Estimates, from a fitted model

compound | ML-estimated formation enthalpy [eV/at.]
Al4O5 is -3.29
K₄Mg₅ZnO₈ is -2.39
NaH₃SeO₅ is -1.17
Sm₂Te₄SO₁₄ (#2) is -1.97
Cr(OH)2 is -1.43
NaGd₃Cl₄O₇ is -2.27
Sr(HO)₂ is -2.01
Sc₂Rh is -0.73